Estimates for ideal, clean interfaces

With ML-predicted r2SCAN+rVV10, we obtain for Fm-3m Na2Te(110) on P4/nmm NaMgAs(001) a work per unit area to separate the interface into two free surfaces of 0.32 J/m^2. Calculations on Pm-3m NdHg(100) on Pnma SrHfO3(010) with ML-predicted r2SCAN+rVV10 (remark: this method failed a lab check: work of separation) yield a work per unit area to separate the interface into two free surfaces of 1.65 J/m^2. With ML-predicted r2SCAN+rVV10, we obtain for the CuBr(110) (F4̄3m)/AgScO₂(0001) (R3̄m) interface a work per unit area to separate the interface into two free surfaces of 0.77 J/m^2. Calculations on C2/c LaNbO4(110) on Fm-3m ThO2(111) with ML-predicted r2SCAN+rVV10 yield a work per unit area to separate the interface into two free surfaces of 0.95 J/m^2. Calculations on the Rh(110) (Fm3̄m)/MnIr(112) (P4/mmm) interface with ML-predicted r2SCAN+rVV10 yield a work per unit area to separate the interface into two free surfaces of 5.77 J/m^2. With ML-predicted r2SCAN+rVV10, we obtain for AgMg(110) in contact with Ta₂Si(101) (CuAl2 structure) (remark: this method has passed no lab check, and failed one on pairs that react) a reversible work per unit area to separate the interface into two free surfaces of 2.35 J/m^2. With ML-predicted r2SCAN+rVV10, we obtain for the Ti₂GaC(0001) (P6₃/mmc)/NiAl(111) (Pm3̄m) interface a work per unit area to separate the interface into two free surfaces of 4.39 J/m^2. With ML-predicted r2SCAN+rVV10, we obtain for the Be(0001) (P6₃/mmc)/BiPO₄(0001) (P3₁21) interface (remark: this method failed a lab check: work of separation) a work per unit area to separate the interface into two free surfaces of 1.27 J/m^2. With ML-predicted r2SCAN+rVV10, we obtain for the Mo₂C(111) (Pbcn)/TmIn₃(110) (Pm3̄m) interface a work per unit area to separate the interface into two free surfaces of 3.11 J/m^2. Calculations on P63/mcm Nb5N6(10-10) on P4/mmm CoPt(001) with ML-predicted r2SCAN+rVV10 yield a work per unit area to separate the interface into two free surfaces of 4.42 J/m^2. With ML-predicted r2SCAN+rVV10, we obtain for the C(0001) (P6₃/mmc)/Cu₃AsS₄(010) (Pmn2₁) interface (remark: this method failed a lab check: work of separation) a work per unit area to separate the interface into two free surfaces of 0.27 J/m^2. Calculations on I41/amd WB(001) on C2/m Ni3Sn4(20-1) with ML-predicted r2SCAN+rVV10 yield a work per unit area to separate the interface into two free surfaces of 2.9 J/m^2. Calculations on K(110) in contact with PbO(001) (litharge structure) with ML-predicted r2SCAN+rVV10 (remark: this method failed a lab check: a work of adhesion's change between two substrates) yield a reversible work per unit area to separate the interface into two free surfaces of 0.32 J/m^2. With ML-predicted r2SCAN+rVV10, we obtain for R3c ZnSnO3(11-20) on P42/mnm MgF2(100) a work per unit area to separate the interface into two free surfaces of 2.08 J/m^2. With ML-predicted r2SCAN+rVV10, we obtain for the LuMg(111) (Pm3̄m)/Tm(0001) (P6₃/mmc) interface a work per unit area to separate the interface into two free surfaces of 2.25 J/m^2. Calculations on the BaZnO₂(101̄0) (P3₁21)/Ag₃AsSe₃(112̄0) (R3c) interface with ML-predicted r2SCAN+rVV10 yield a work per unit area to separate the interface into two free surfaces of 0.98 J/m^2. Calculations on the Ra(100) (Im3̄m)/NdAlO₃(101̄4) (R3̄c) interface with ML-predicted r2SCAN+rVV10 (remark: this method failed a lab check: work of separation) yield a work per unit area to separate the interface into two free surfaces of 0.93 J/m^2. With ML-predicted r2SCAN+rVV10, we obtain for the Pt(100) (Fm3̄m)/InP(111)A (F4̄3m) interface (remark: this method failed a lab check: work of separation) a work per unit area to separate the interface into two free surfaces of 3.27 J/m^2. With ML-predicted r2SCAN+rVV10, we obtain for Zn(0001) in contact with Mo-ended Mo₃Si(110) (A15 structure) (remark: this method has passed no lab check, and failed one on pairs that react) a reversible work per unit area to separate the interface into two free surfaces of 3.77 J/m^2. With ML-predicted r2SCAN+rVV10, we obtain for I41/amd Mo2N(100) on P4/nmm LaCuOSe(100) (remark: this method failed a lab check: work of separation) a work per unit area to separate the interface into two free surfaces of 1.46 J/m^2. Calculations on the Co(111) (Fm3̄m)/LaTe(100) (Fm3̄m) interface with ML-predicted r2SCAN+rVV10 yield a work per unit area to separate the interface into two free surfaces of 2.04 J/m^2. With ML-predicted r2SCAN+rVV10, we obtain for the Pt₂Ge₃(100) (Pnma)/Rb₂HgO₂(001) (I4/mmm) interface (remark: this method failed a lab check: work of separation) a work per unit area to separate the interface into two free surfaces of 0.48 J/m^2. Calculations on P4mm PbTiO3(100) on P21/c NdS2(100) with ML-predicted r2SCAN+rVV10 yield a work per unit area to separate the interface into two free surfaces of 1.6 J/m^2. Calculations on the CsCl(100) (Pm3̄m)/GeTe(100) (Fm3̄m) interface with ML-predicted r2SCAN+rVV10 yield a work per unit area to separate the interface into two free surfaces of 0.3 J/m^2.